Output of a DFT surrogate for materials that may not exist (not calculations).

ML-r²SCAN+U+rVV10 run on monoclinic Mn3SnO8 (manganese tin oxide) in P2 finished: formation energy = -1.84 eV/atom
ML-r²SCAN+U run on monoclinic NaCo(SO4)2 in C2/m finished: formation energy = -1.58 eV/atom